Calculated results with some random noise added

compound  space group  system  method  remark  result
Y3Al5O12  Ia-3d  interstitial Ar in the 0 charge state, garnet  approximate HSE06  In r2SCAN a form with the displaced host atom further from the guest, or the host further rearranged, lies up to 0.5 eV below the lowest compact form  migration barrier (in all three dimensions) 0.28 eV
Ge  -  -2 state of Ge-site Ga with an adjacent Ge vacancy, diamond-cubic, unpaired electrons: 1  approximate r2SCAN  The final single points moved r2SCAN's barrier by -0.14 eV, so it depends on the k-points, or on which electronic state a run finds; At the lowest form or the saddle a carrier is only weakly bound, and spreads over much of the supercell; The program warned of excitonic_instability at the lowest form or on the highest hop, so an electronic state may not be the lowest  diffusion barrier (in all three dimensions) 0.13 eV
sapphire (Al2O3)  -  substitutional F on the O sublattice next to N on the O site  approximate HSE06  -  energy lowering upon pairing, F_O(-1) + N_O(-1) → F_O–N_O(-2) -0.27 eV
zinc-blende GaP  -  O occupying one P site with one S atom in place of a host P atom as its nearest neighbour  approximate HSE06  the host may rearrange around O_P–S_P(0)  charge-neutral pair binding energy 1.9 eV
diamond  -  complex of a single Al atom replacing C and the Si-on-C substitution at nearest-neighbour separation  approximate HSE06  -  binding energy (Fermi level at mid-gap) -3.15 eV
GaSb  F-43m  Ge_Ga with a neighbouring V_Ga carrying total charge -2, zinc-blende  approximate r2SCAN  -  activation energy for migration (in all three dimensions) 2.09 eV
cubic InP  F-43m  Sn in place of one In atom next to a vacant P site  approximate HSE06  -  binding energy of the +2 complex -0.23 eV
MgO  Fm-3m  substitutional B on the Mg site and the Ga-on-Mg substitution side by side  approximate HSE06  B_Mg–Ga_Mg(-2) has rearranged away from the named sites; B_Mg–Ga_Mg(-3) has rearranged away from the named sites; the host may rearrange around B_Mg–Ga_Mg(-3); some electrons of B_Mg–Ga_Mg(-3) may be the host's own  -2/-3 level, VBM-referenced 6.28 eV
Y2O3  Ia-3  Be_Y bound to a nearest-neighbour Y vacancy, q = -4, bixbyite  approximate HSE06  The guest and the vacancy have formal charges of one sign, so they may repel, and be kept together only by the definition  activation energy for migration (in all three dimensions) 2.09 eV
tetragonal SrTiO3  I4/mcm  Al_Ti substitution next to La replacing a Sr atom  approximate HSE06  sensitive to the host's soft mode; the perfect host can distort, which the reference lacks  thermodynamic +2/0 level above the valence band 0.23 eV
wurtzite AlN  -  Y in place of one Al atom paired with a missing N atom  approximate HSE06  -  binding energy (positive if they attract) (Y_Al(0) + v_N(0) → Y_Al–v_N(0)) 1.21 eV
monoclinic ZrO2  -  nearest-neighbour pair of La occupying one Zr site and Ga on the Zr sublattice  approximate HSE06  -  binding energy when E_F lies at mid-gap 0.27 eV